Compound & Theory & Remark & Young's modulus of elasticity [GPa] \\
\hline
a-(Y$_2$O$_3$)$_{0.62}$(La$_2$O$_3$)$_{0.38}$ & ML-r²SCAN+rVV10 & a learned potential made the glass & 93 \\
a-Si$_{33}$B$_{62}$C$_5$ (at.%, ρ = 2.334 g/cm³) & ML-r²SCAN+rVV10 & a learned potential made the glass & 189 \\
a-(SnO$_2$)$_{0.592}$(Ga$_2$O$_3$)$_{0.225}$(P$_2$O$_5$)$_{0.183}$ & ML-r²SCAN+rVV10 & a learned potential made the glass & 92 \\
amorphous Co28Zr26B23Fe23 & ML-r²SCAN & a learned potential made the glass; the modulus is about 15% above a fully relaxed glass's & 146 \\